Estimates, from a fitted model

ML-estimated average atomic volume [Å³ per atom]
UPLa4Cl2O6: 18.55
ThZnSbN (R-3m, no. 166): 21.3
PuSi3: 16.90
Th2Al0.2Ga0.8H3.9: 13.88
PuCu2: 17.68
Cs2KNp2Ge4O14: 17.07
Cs2ThP2S8: 29.2
FrCI3: 40.3
Cs3Th2Cl9: 33.2
Na2UCl4O4: 21.1
ThCoGe: 19.21
RbNpCuSe3: 27.1
SrThO3 (strontium thorate): 16.70
UPtSe3: 22.4
PuUCoO4F7: 14.95
ThSeSO7 (P21/c): 14.31
LaRhPu: 25.4
PuGe5Al: 19.21
La2Pa3SeTe4O7: 20.6
Th2MoO2 (P-3m1, no. 164): 17.25
ThAl2Ru3: 16.68
Ba2Np3Mo6As3O23: 13.65
UVSi: 17.25
Tb2U3H16O20 (C2/c): 10.29
Sc3UTlB16: 10.04
U2Nb2H6C2Cl8O: 17.60
ThMn4In8: 20.7